# Approximate values from a learned model for materials that may not exist

ML-r²SCAN+rVV10 with HSE06 band edges run on film of FeRh(100) on InGaO₃(10-12) (remark: this method failed a lab check) finished: n-type Schottky barrier = -0.01 eV
ML-r²SCAN+rVV10 with HSE06 band edges run on film of InTe(100) on BaTe(100) (remark: this method failed a lab check) finished: n-type Schottky barrier = 1.08 eV
ML-r²SCAN+rVV10 with HSE06 band edges run on film of TaMoN(001) on ZnSe(100) (remark: this method failed a lab check) finished: n-type Schottky barrier = 0.41 eV
ML-r²SCAN+rVV10 with HSE06 band edges run on Pbam Ti9Se2(010) on Pnma SrZrO3(010) (remark: this method failed a lab check) finished: n-type Schottky barrier = 1.17 eV
ML-r²SCAN+rVV10 with HSE06 band edges run on film of NiSb(10-10) on TiS₂(0001) (remark: this method failed a lab check) finished: n-type Schottky barrier = 0.29 eV
ML-r²SCAN+rVV10 with HSE06 band edges run on Pm-3m TmTl(111) on C2/c Li3TaO4(001) (remark: this method failed a lab check; 4f levels left out) finished: n-type Schottky barrier = 1.10 eV
ML-r²SCAN+rVV10 with HSE06 band edges run on film of YGe₃(010) on CrN(100) (remark: this method failed a lab check) finished: n-type Schottky barrier = 0.35 eV
ML-r²SCAN+rVV10 with HSE06 band edges run on film of Cr(111) on MoO₃(100) (remark: this method failed a lab check) finished: n-type Schottky barrier = 0.20 eV
ML-r²SCAN+rVV10 with HSE06 band edges run on Cmcm ScGe(001) on R3c BiFeO3(11-20) (remark: this method failed a lab check) finished: n-type Schottky barrier = 0.90 eV
ML-r²SCAN+rVV10 with HSE06 band edges run on film of ZrC(100) on CdTe(100) (remark: this method failed a lab check) finished: n-type Schottky barrier = 0.83 eV
ML-r²SCAN+rVV10 with HSE06 band edges run on film of MoSi₂(001) on Sr₄P₂O(101) (remark: this method failed a lab check) finished: n-type Schottky barrier = 0.79 eV
ML-r²SCAN+rVV10 with HSE06 band edges run on P63/mmc Cr2AlC(0001) on C2/c BiO2(11-1) (remark: this method failed a lab check) finished: n-type Schottky barrier = 0.34 eV
ML-r²SCAN+rVV10 with HSE06 band edges run on C2/c Cu6Sn5(110) on Cmcm BaPdS2(110) (remark: this method failed a lab check) finished: n-type Schottky barrier = 0.06 eV
ML-r²SCAN+rVV10 with HSE06 band edges run on film of Cs(110) on CrN(100) (remark: this method failed a lab check) finished: n-type Schottky barrier = 0.30 eV
ML-r²SCAN+rVV10 with HSE06 band edges run on P42/mnm MoO2(100) on Fm-3m MgS(100) (remark: this method failed a lab check) finished: n-type Schottky barrier = 3.20 eV
ML-r²SCAN+rVV10 with HSE06 band edges run on film of RuO₂(110) on CaHBr(001) (remark: this method failed a lab check) finished: n-type Schottky barrier = 3.26 eV